{"compound": "Sc6Si3Pd11", "space_group": "C2/m", "method": "ML-r2SCAN meta-GGA", "ΔHf (incl. SOC) [eV/atom]": -0.90}
{"compound": "C17H16INO3S", "space_group": "P-1", "method": "ML-r²SCAN+rVV10 shifted to the HSE06 gap", "refractive index at 589 nm": 1.86}
{"compound": "SnGa₄V₂Mg₉", "space_group": "C222₁, orthorhombic", "method": "ML-r2SCAN meta-GGA", "modulus of the electron spin polarization P(EF) [%]": 0.8}
{"compound": "Li5NiN2", "space_group": "P-3m1", "method": "ML-r2SCAN meta-GGA", "longitudinal sound velocity vL [km/s]": 7.02}
{"compound": "KLi₆B₂O₆F", "space_group": "P2/m, monoclinic", "method": "ML-r2SCAN meta-GGA", "highest longitudinal-optic mode frequency at the Brillouin zone centre [1/cm]": 1388}
{"compound": "Tl₄Pd₁₁NiH₃", "space_group": "P4/mmm, tetragonal", "method": "ML-r2SCAN meta-GGA", "largest local moment [Bohr magnetons]": 0.96}
{"compound": "In₂AuCuSe₄", "space_group": "I4̄, tetragonal", "method": "ML-r²SCAN+rVV10", "stiffness matrix element C44 [GPa]": 23.4}
{"compound": "Ta3PTe3", "space_group": "P63/m", "method": "ML-r2SCAN meta-GGA", "total solar absorptance of an opaque surface [%]": 55.2}
{"compound": "SnCuZnGd₃S₈", "space_group": "P6₃, hexagonal", "method": "ML-r2SCAN meta-GGA", "valence-band separation Ev1 − Ev2 within the VBM spin channel [eV]": 0.001}
{"compound": "CaUMo4O16", "space_group": "P2/c", "method": "ML-r2SCAN meta-GGA", "ionic permittivity": 8.2}
{"compound": "AgGa₂GeO₆", "space_group": "Pnma, orthorhombic", "method": "ML-r2SCAN meta-GGA", "ZPVE [meV per atom]": 68.4}
{"compound": "Ba2Ga8SiO16", "space_group": "R3m", "method": "ML-r2SCAN meta-GGA", "F_vib including zero-point energy at 100 K [meV per atom]": 69.2}